"Ag2HgF4","ML-estimated melting point","707 kelvins"

"ScO2","ML-estimated melting point","2168 kelvins"

"ZrScBiSe$_{2}$S$_{3}$","ML-estimated melting point","1397 kelvins"

"BeSiP$_{2}$","ML-estimated melting point","1589 kelvins"

"CaSb$_{5}$","ML-estimated melting point","875 kelvins"

"CuAlSb$_{2}$Se$_{6}$","ML-estimated melting point","898 kelvins"

"Na$_{5}$Cu$_{9}$S$_{8}$","ML-estimated melting point","1155 kelvins"

"Sb$_{2.7}$S$_{2}$As$_{0.3}$","ML-estimated melting point","777 kelvins"